Machine-learning estimates, not calculations

According to ML-HSE06, Li on Al's site next to Li on Al's site in alpha-Al2O3 (R-3c) has a binding energy (positive if they attract) (Fermi level at mid-gap) of -1.89 eV.

According to estimated HSE06, molybdenum replacing indium next to a vanadium interstitial defect in bixbyite indium oxide (Ia-3) has a binding energy (positive if they attract) (Fermi level at the conduction band's bottom) of 0.49 eV.

According to surrogate HSE06, the V_O-Cr_i pair in rutile GeO2 (remark: shallow levels aren't counted) has a (+5/+4) level measured from the valence band maximum of 0.61 eV.

At the ML-estimated r2SCAN level, Y in interstitial configuration carrying total charge +3 in α-quartz SiO2 shows a long-range migration barrier of 0.56 eV.

At the ML-r2SCAN level, Si_int carrying total charge +2 in SnO (tetragonal) shows a migration energy of 1.03 eV.

According to ML-predicted HSE06, As on the N site paired with C substituting for N in wurtzite AlN (P63mc) has a binding energy (positive if they attract) (Fermi level at mid-gap) of 0.11 eV.

At the ML-predicted HSE06 level, the Nb_Hf substitutional defect with one S atom in place of a host O atom as its nearest neighbour in hafnon, HfSiO4 (remark: shallow levels aren't counted) shows a ε(+1/0) above the valence band maximum of 3.7 eV.

According to ML-estimated HSE06, the Al interstitial [+1] in zinc-blende InP has an activation energy for migration of 1.2 eV.